Machine-learning estimates, not calculations

InGaZnO4 in P2/m, Na on In's site next to Te on O's site, an ordered alloy by surrogate HSE06 hybrid DFT -> binding energy of the complex (neutral defects, isolated defects minus complex) 3.12 eV